At the ML-r2SCAN+rVV10 level, amorphous Ta53Zr47 oxide (remark: a learned potential made the glass) shows a Young modulus of 112 GPa.

According to ML-r2SCAN meta-GGA, amorphous Mo55Ti35N10 (remark: a learned potential made the glass; the modulus is about 15% above a fully relaxed glass's) has a Young modulus of 149 GPa.

At the ML-r2SCAN+rVV10 level, melt-quenched amorphous Si0.56La0.3Hf0.14O1.255N0.396 (remark: a learned potential made the glass) shows a Young modulus of 98 GPa.

According to ML-r2SCAN+rVV10, amorphous As40Se34Hf26 (remark: a learned potential made the glass) has a Young modulus of 43.6 GPa.

At the ML-r2SCAN+rVV10 level, melt-quenched amorphous Ge12Si31Se32S25 (at.%) (remark: a learned potential made the glass) shows a Young modulus of 20.7 GPa.

At the ML-r2SCAN meta-GGA level, a-Ni86Nb14 (at.%) (remark: a learned potential made the glass; the modulus is about 15% above a fully relaxed glass's) shows a Young modulus of 134 GPa.

At the ML-r2SCAN+rVV10 level, melt-quenched amorphous (SiO2)0.689(B2O3)0.13(TiO2)0.181 (remark: a learned potential made the glass) shows a Young modulus of 51.9 GPa.

At the ML-r2SCAN+rVV10 level, melt-quenched amorphous Hf0.67Al0.19Si0.14O0.762N0.762 (remark: a learned potential made the glass) shows a Young modulus of 165 GPa.